ML estimates for known or invented materials (not calculations)

crystal & space group & system & method & remark & ionization energy [eV] \\
\hline
FeTiSbO$_{6}$ & P4$_{2}$nm & (100) slab, from the bulk band edges & ML-r2SCAN+U & - & 8.23 \\
chloropyromorphite (Pb$_{5}$(PO$_{4}$)$_{3}$Cl) & - & (10$\bar{1}$0) slab, from the bulk band edges & ML-r²SCAN & - & 6.56 \\
LaCF$_{2}$ & C2/m & (11$\bar{2}$) slab, from the bulk band edges & ML-HSE06 & - & 6.32 \\
BaNb$_{2}$O$_{6}$ & Pbam & (100) slab, from the bulk band edges & ML-HSE06 & - & 7.10 \\
Li$_{2}$ZnGeO$_{4}$ & Pmn2$_{1}$ & (210) slab, from the bulk band edges & ML-r²SCAN & - & 6.92 \\
HfSnO$_{4}$ & Cmmm & (100) slab, from the bulk band edges & ML-r²SCAN & - & 7.94 \\
Ba$_{2}$TiO$_{4}$ & Pnma & (001) slab, from the bulk band edges & ML-HSE06 & - & 5.19 \\
Cs$_{2}$PdH$_{4}$ & P4$_{2}$/mnm & (101) slab, from the bulk band edges & ML-HSE06 & - & 4.84 \\
BaSb$_{2}$GeSe$_{4}$ & I222 & (010) slab, from the bulk band edges & ML-r2SCAN+rVV10 & - & 4.82 \\
AlAsO$_{4}$ & P$\bar{1}$ & (001) slab, from the bulk band edges & ML-HSE06 & - & 9.57 \\
ZrSnO4 & Cmmm & (100) surface, from the bulk band edges & ML-r²SCAN & - & 7.89 \\
ZnBe$_{2}$S$_{3}$ & Fdd2 & (010) slab, from the bulk band edges & ML-HSE06 & - & 6.85 \\
ordered ZrSi$_{0.5}$Ge$_{0.5}$O$_{3}$ & Pmn2$_{1}$ & (010) slab, from the bulk band edges & ML-HSE06 & - & 5.92 \\
SrNdCrO4 & I4mm & (110) surface, from the bulk band edges & ML-HSE06 & 4f levels left out & 5.77 \\
RbPS$_{6}$ & Pca2$_{1}$ & (110) slab, from the bulk band edges & ML-r2SCAN+rVV10 & - & 5.64 \\
Gd$_{2}$InS$_{4}$Cl & I4$_{1}$/a & (213) slab, from the bulk band edges & ML-HSE06 & - & 6.79 \\
YSc$_{2}$In$_{3}$Se$_{6}$ & C2/m & (001) slab, from the bulk band edges & ML-HSE06 & - & 3.73 \\
CsNaPuF6 & P-4m2 & (110) surface, from the bulk band edges & ML-HSE06 & - & 7.54 \\
ordered Hg$_{0.5}$Cd$_{0.5}$Se & P$\bar{4}$m2 & (001) slab, from the bulk band edges & ML-HSE06 & - & 5.79 \\
Li$_{2}$(BH$_{4}$)(CH$_{2}$) & R$\bar{3}$ & (14$\bar{5}$0) slab, from the bulk band edges & ML-HSE06 & - & 6.95 \\
C$_{2}$H$_{16}$N$_{4}$S$_{18}$P$_{2}$U$_{2}$ & P$\bar{1}$ & (01$\bar{1}$) slab, from the bulk band edges & ML-r2SCAN+rVV10 & - & 6.06 \\
Hf$_{3}$O$_{5}$ & C2/m & (001) slab, from the bulk band edges & ML-r2SCAN+U & - & 3.90 \\
SrCa$_{8}$Sb$_{6}$ & R$\bar{3}$ & (2$\bar{1}$$\bar{1}$3) slab, from the bulk band edges & ML-r²SCAN & - & 3.77 \\
BaGe2O5 & Cmce & (001) surface, from the bulk band edges & ML-HSE06 & - & 5.79 \\